triclinic ordered TaAl0.5In0.5GaAsO7 (space group P1, No. 1), Al vacancy defect (Vac_Al) / ML-r2SCAN with HSE06 band edges (remark: further charges may be stable) / E(+/0) - E_VBM: 0.93 eV
Cs3TiTe3 (space group Pbcm) / ML-HSE06 hybrid DFT / ε∞: 4.37
cubic ordered BaHf0.5Ti0.5O3 (110) surface (space group Fm-3m, No. 225) / ML-r2SCAN meta-GGA / surface energy γ: 1.34 J m-2
1L-InSe/HfTe2 / ML-r2SCAN+rVV10 with HSE06 band edges (remark: this method failed a lab check) / electron Schottky barrier: 0.81 eV
triclinic Mn4At5In (space group P-1, No. 2) / ML-r2SCAN meta-GGA / ΔEf: -0.42 eV per atom
GaAs(001) contacted by ZrSi2 / ML-r2SCAN meta-GGA / interface energy per unit area: 0.06 J m-2
cubic NbCoCuGa (space group F-43m, No. 216) / ML-r2SCAN meta-GGA / ΔEf: -0.16 eV per atom
AlGaAs2(001) contacted by LaRu2 / ML-r2SCAN meta-GGA / interface energy per unit area: -1.28 J m-2